Predictions of a model fitted to DFT for possibly hypothetical materials

glassy tellurium yttrium aluminum oxynitride (Y/(Te+Y+Al) = 0.19, Al/(Te+Y+Al) = 0.1, N/(N+O) = 0.6) by ML-r2SCAN (remark: a learned potential made the glass) => static relative permittivity 19.5
Rb4PbS4 (P-1) by ML-r2SCAN (remark: without LO-TO splitting) => highest optical phonon frequency at Γ 322 cm⁻¹